Values estimated by a neural network for materials that may not exist (not calculations)

compound & space group & system & method & remark & result \\
\hline
glassy BSrNbO$_x$ (B:Sr:Nb = 58:28:14) & - & - & ML-r²SCAN+rVV10 & a learned potential made the glass & density (d) 3.43 g cm⁻³ \\
FeMo electrode on HfO$_2$, with 4.5 O/nm² at the interface & - & - & ML-r2SCAN meta-GGA & a learned potential made the glass; this method failed a lab check & effective work function (EWF) 4.43 eV \\
Sc5InGe2 & I4/mcm & - & ML-r2SCAN meta-GGA & - & room-temperature resistivity 95 micro-ohm cm \\
Nb$_2$Cd$_5$O$_{10}$ & P2$_1$/c & - & ML-r²SCAN+U & - & elastic shear modulus 47.4 GPa \\
Ag$_2$SrBaSb$_2$ & P$\bar{3}$m1 & - & ML-r2SCAN meta-GGA & - & electronic part of the relative permittivity at the r²SCAN level 13.2 \\
SiTmO$_3$–GaN interface & - & - & ML-r²SCAN with hybrid band edges & a learned potential made the glass; this method failed a lab check; 4f levels left out & electron injection barrier 2.75 eV \\
melt-quenched amorphous Sn–Pb–As (88 at.% Sn, 7 at.% Pb and 5 at.% As) & - & - & ML-r²SCAN+rVV10 & a learned potential made the glass & Young's modulus of elasticity 43.9 GPa \\
Ca$_3$Fe$_3$P$_4$O$_{16}$ & P1 & - & ML-r²SCAN+U & - & ΔH$_f$ -2.69 eV per atom \\
Rh$_3$Pd$_6$MnMg$_2$ & P4/mmm & - & ML-PBEsol + SOC & - & room-temperature resistivity 28.6 micro-ohm cm \\
Li2ZnGeS4 & Pna21 & (310) surface, from the bulk band edges & ML-r2SCAN meta-GGA & - & VBM depth below vacuum 6.59 eV \\
Mn$_3$Zn$_6$SiSnW & R$\bar{3}$m & - & ML-r2SCAN meta-GGA & - & ΔH$_f$ 0.02 eV per atom \\
AuLi$_3$S$_2$ & Ibam & (010) slab, from the bulk band edges & ML-HSE06 hybrid DFT & - & VBM depth below vacuum 4.79 eV \\
Zr4InTe3Se2 & R3m & - & ML-r2SCAN meta-GGA & - & compression modulus 56 GPa \\
amorphous Hf0.9La0.1O1.95 on InGaP2 & - & - & ML-r²SCAN with hybrid band edges & a learned potential made the glass; this method failed a lab check & electron injection barrier 2.01 eV \\
Fr2CeH12RuAu & Fm-3m & - & ML-r2SCAN meta-GGA & - & m$_h$* 34 mₑ \\
CdNa$_2$Se$_2$ & Ibam & - & ML-r²SCAN+rVV10 & - & compression modulus 29.1 GPa \\
glassy Si-Al-Sc-O-N (cation ratio Si:Al:Sc = 68:20:12, N/(N+O) = 0.22) & - & - & ML-r2SCAN meta-GGA & a learned potential made the glass & estimated electronic gap counting tail states 3.36 eV \\
Sn$_2$W & P6$_3$mc & neutral W vacancy, W-rich & ML-r2SCAN meta-GGA & - & formation enthalpy 0.69 eV \\
monolayer PdSe2 on Cr(110) & - & - & ML-r²SCAN+rVV10 & - & work of adhesion W$_{adh}$ for rigid separation 4.90 J/m2 \\
Al$_2$Ni$_2$GeP & P1 & - & ML-vdW-DF3-opt2 & - & ΔH$_f$ -0.47 eV per atom \\
Cc Cu2GeS3(010) on I4/mcm SrS2(112) & - & - & ML-r²SCAN+rVV10 with HSE06 band edges & - & valence-band offset (film minus the substrate) 0.13 eV \\
Cr$_4$Sc$_2$KCsO$_{16}$ & P2/c & - & ML-r2SCAN meta-GGA & - & high-frequency dielectric constant ε$_∞$ 3.40 \\
Si$_6$BiGe & P$\bar{6}$m2 & (0001) slab & ML-r2SCAN meta-GGA & - & OH adsorption energy (r2SCAN) -0.54 eV \\
glassy ZnBiSnO$_x$ (Zn:Bi:Sn = 75:18:7) & - & - & ML-r²SCAN+rVV10 & a learned potential made the glass & density (d) 6.52 g cm⁻³ \\
glassy aluminum calcium germanium oxide (Ca/(Al+Ca+Ge) = 0.1, Ge/(Al+Ca+Ge) = 0.06) & - & - & ML-r2SCAN meta-GGA & a learned potential made the glass & zero-frequency dielectric constant 9.0 \\
SnIn$_3$Pt$_2$ & P$\bar{4}$m2 & - & ML-r²SCAN, from the Fermi surface & - & average plasma frequency 6.79 eV \\
NbTi$_2$Li$_5$O$_5$ & Pnma & - & ML-r2SCAN meta-GGA & - & compression modulus 122 GPa \\
Ga$_4$ZnLa & P6/mmm & - & ML-r2SCAN meta-GGA & - & plasma frequency ω$_p$ 5.66 eV \\
cubic NbC(100) on orthorhombic Sr$_3$SiO(010) & - & - & ML-r²SCAN+rVV10 with HSE06 band edges & this method failed a lab check & electron Schottky barrier 0.80 eV \\
crystalline Hf$_3$WC$_4$ electrode on HfO$_2$ & - & - & ML-r2SCAN meta-GGA & a learned potential made the glass & work of adhesion W$_{ad}$ for rigid separation 2.05 J/m2 \\
KB$_6$ & Pm$\bar{3}$m & neutral K vacancy, K-rich & ML-r2SCAN meta-GGA & - & formation enthalpy 2.77 eV \\
Ti$_3$Sr$_2$O$_8$ & C2/m & F-for-O substitution, in the growth environment that most promotes this defect & ML-r²SCAN with HSE06 band edges & further charges may be stable & formation energy (E$_F$ = E$_g$/2) -1.34 eV \\